Surrogate-model predictions

Task: estimate the ML-predicted r2SCAN+rVV10 result for P-3m1 Ni2In3(10-10) on I-42d MgSiAs2(110) (remark: this method failed a lab check: work of separation).
Answer: work per unit area to separate the interface into two free surfaces 2 J m-2

Q: What does ML-predicted r2SCAN+rVV10 give for α-Ti3SiC2(0001) on cubic ZrB12(100)?
A: The work per unit area to separate the interface into two free surfaces is 5 J m-2.

Q: What does ML-predicted r2SCAN+rVV10 give for orthorhombic SiS2(010) on rhombohedral LaAlO3(01-12)?
A: The work per unit area to separate the interface into two free surfaces is 0.4 J m-2.

Task: estimate the ML-predicted r2SCAN+rVV10 result for orthorhombic RuGa2(001) on trigonal BaMg2Sb2(0001).
Answer: work per unit area to separate the interface into two free surfaces 1.7 J m-2

Task: estimate the ML-predicted r2SCAN+rVV10 result for TiSi2(001) (Fddd) on cubic LaRh2(111).
Answer: work per unit area to separate the interface into two free surfaces 3 J m-2

Task: estimate the ML-predicted r2SCAN+rVV10 result for tetragonal BaWO4(001) on tetragonal AlGaAs2(112) [zincblende (110)].
Answer: work per unit area to separate the interface into two free surfaces 0.6 J m-2

Q: What does ML-predicted r2SCAN+rVV10 give for bcc Li(110) on cubic SrCl2(111) (remark: this method failed a lab check: work of separation)?
A: The work per unit area to separate the interface into two free surfaces is 0.3 J m-2.

Q: What does ML-predicted r2SCAN+rVV10 give for tetragonal TiAl(001) on rhombohedral CuAlO2(11-20) (remark: this method failed a lab check: work of separation)?
A: The work per unit area to separate the interface into two free surfaces is 2.5 J m-2.

Q: What does ML-predicted r2SCAN+rVV10 give for D022 NbGa3(001) on tetragonal TlInSe2(211) (remark: this method failed a lab check: work of separation)?
A: The work per unit area to separate the interface into two free surfaces is 1.1 J m-2.

Q: What does ML-predicted r2SCAN+rVV10 give for η′-Cu6Sn5(001) on tetragonal Sr3SiO5(100) (remark: this method failed a lab check: work of separation)?
A: The work per unit area to separate the interface into two free surfaces is 1.2 J m-2.

Q: What does ML-predicted r2SCAN+rVV10 give for P6/mmm MgB2(0001) on P6/mmm ThIr5(0001)?
A: The work per unit area to separate the interface into two free surfaces is 5.9 J m-2.

Q: What does ML-predicted r2SCAN+rVV10 give for Ag(111) in contact with Si-terminated CoSi(111) (remark: this method has passed no lab check, and failed one on pairs that react)?
A: The reversible work per unit area to separate the interface into two free surfaces is 2.4 J m-2.

Task: estimate the ML-predicted r2SCAN+rVV10 result for tetragonal Sn(101) on hexagonal MgTe(10-10) (remark: this method failed a lab check: work of separation).
Answer: work per unit area to separate the interface into two free surfaces 0.5 J m-2

Task: estimate the ML-predicted r2SCAN+rVV10 result for trigonal SnSe2(0001) on hexagonal CuScO2(10-10).
Answer: work per unit area to separate the interface into two free surfaces 0.4 J m-2

Task: estimate the ML-predicted r2SCAN+rVV10 result for Li(110) on MoSi2(101) (molybdenum disilicide structure) (remark: this method has passed no lab check, and failed one on pairs that react).
Answer: reversible work per unit area to separate the interface into two free surfaces 2.3 J m-2

Q: What does ML-predicted r2SCAN+rVV10 give for half-Heusler TmNiSb(100) on cubic SrTiO3(100)?
A: The work per unit area to separate the interface into two free surfaces is 1.7 J m-2.

Task: estimate the ML-predicted r2SCAN+rVV10 result for orthorhombic HfSi(001) on orthorhombic ThS2(001) (remark: this method failed a lab check: work of separation).
Answer: work per unit area to separate the interface into two free surfaces 1.3 J m-2

Q: What does ML-predicted r2SCAN+rVV10 give for bcc Mo(100) on hexagonal NdGa2(10-11)?
A: The work per unit area to separate the interface into two free surfaces is 3.6 J m-2.

Task: estimate the ML-predicted r2SCAN+rVV10 result for cubic PrB6(111) on γ′-Cu3Al(001).
Answer: work per unit area to separate the interface into two free surfaces 2 J m-2

Task: estimate the ML-predicted r2SCAN+rVV10 result for P-3m1 Pd3P2S8(0001) on R-3m Ba2NF(01-12).
Answer: work per unit area to separate the interface into two free surfaces 1.2 J m-2

Task: estimate the ML-predicted r2SCAN+rVV10 result for monoclinic Nb6C5(11-1) on hexagonal MgB2(0001).
Answer: work per unit area to separate the interface into two free surfaces 4.4 J m-2

Q: What does ML-predicted r2SCAN+rVV10 give for Im-3m V(100) on Pm-3m KZnF3(110) (remark: this method failed a lab check: work of separation)?
A: The work per unit area to separate the interface into two free surfaces is 1.4 J m-2.

Q: What does ML-predicted r2SCAN+rVV10 give for cubic ZrN(100) on chalcopyrite ZnSnSb2(100) (remark: this method failed a lab check: work of separation)?
A: The work per unit area to separate the interface into two free surfaces is 1 J m-2.

Q: What does ML-predicted r2SCAN+rVV10 give for cubic PdCu3(111) on α-Ga(001)?
A: The work per unit area to separate the interface into two free surfaces is 2.6 J m-2.

Task: estimate the ML-predicted r2SCAN+rVV10 result for Fd-3m PrPt2(111) on Fm-3m Ir(100).
Answer: work per unit area to separate the interface into two free surfaces 4.6 J m-2

Task: estimate the ML-predicted r2SCAN+rVV10 result for Pb(111) on OsO2(101) (rutile structure) (remark: this method has passed no lab check, and failed one on pairs that react).
Answer: reversible work per unit area to separate the interface into two free surfaces 1.1 J m-2

Task: estimate the ML-predicted r2SCAN+rVV10 result for orthorhombic BaSiN2(010) on cubic Cu3NbSe4(110).
Answer: work per unit area to separate the interface into two free surfaces 1 J m-2

Task: estimate the ML-predicted r2SCAN+rVV10 result for C15 MgCu2(100) on rhombohedral Al2O3(01-12) (remark: this method failed a lab check: work of separation).
Answer: work per unit area to separate the interface into two free surfaces 1.5 J m-2

Task: estimate the ML-predicted r2SCAN+rVV10 result for Cmc21 Ge2ON2(010) on R-3m Ba3Nb2O8(0001).
Answer: work per unit area to separate the interface into two free surfaces 1.3 J m-2

Task: estimate the ML-predicted r2SCAN+rVV10 result for Fm-3m GdSb(100) on Fm-3m NbC(100).
Answer: work per unit area to separate the interface into two free surfaces 1.7 J m-2

Q: What does ML-predicted r2SCAN+rVV10 give for tetragonal NbP(101) on trigonal ThCu2P2(10-11) (remark: this method failed a lab check: work of separation)?
A: The work per unit area to separate the interface into two free surfaces is 1.6 J m-2.

Task: estimate the ML-predicted r2SCAN+rVV10 result for orthorhombic Cu2GeTe3(010) on β-NaN3(11-20) (remark: this method failed a lab check: work of separation).
Answer: work per unit area to separate the interface into two free surfaces 0.3 J m-2